Surrogate-model predictions

Compound; Space group; Case; Method; Remark; Result
wurtzite AlN; P63mc; interstitial H atom in the first coordination shell of a single In atom replacing Al; ML-predicted HSE06; shallow levels aren't counted; energy of the +1/-1 transition below the conduction band bottom 2.38 eV
zinc-blende GaP; -; complex of sulfur substituting for phosphorus and zirconium in place of one gallium atom; surrogate HSE06; shallow levels aren't counted; +1/0 thermodynamic level (from VBM) 1.57 eV
θ-Al2O3; -; Ga occupying one Al site next to In occupying one Al site; ML-predicted HSE06; shallow levels aren't counted; +1/0 ionization level above the VBM 0.04 eV
wurtzite GaN; P63mc; Hf on Ga's site next to interstitial Be; surrogate HSE06; -; binding energy in the neutral charge state -0.18 eV